According to ML-r²SCAN+rVV10 shifted to the HSE06 gap, BeInBr₄ in P4̄2c has a refractive index at 589 nm (along c) of 2.01.
According to ML-r²SCAN shifted to the HSE06 gap, Ba₃Sc₄P₂Cl₂O₁₃ in Cc has a refractive index at 589 nm (along c) of 1.84.
According to ML-r²SCAN shifted to the HSE06 gap, BeAlTiSe₄ in Imma has a refractive index at 589 nm (along c) of 3.01.
At the ML-r²SCAN shifted to the HSE06 gap level, BaZn₂As₂ in I4/mmm shows a refractive index at 589 nm (along c) of 4.09.
According to ML-r²SCAN+rVV10 shifted to the HSE06 gap, CsPr2Ag3Te5 in Cmcm has a refractive index at 589 nm (along c) of 3.70.
According to ML-r²SCAN shifted to the HSE06 gap, La₃ScC₂Te₂ in P3m1 has a refractive index at 589 nm (along c) of 3.61.
According to ML-r²SCAN shifted to the HSE06 gap, KNdP₂O₇ in Cmcm has a refractive index at 589 nm (along c) of 1.62.
At the ML-r²SCAN shifted to the HSE06 gap level, Ca₂EuB₄H₁₈ in P1̄ shows a refractive index at 589 nm (along c) of 1.69.